Machine-learning estimates for materials that may not exist:

formula  space group  method  imaginary part of the interband dielectric function at 1.5 eV
Zr4AuSiC2  P-6m2  ML-r2SCAN  21.0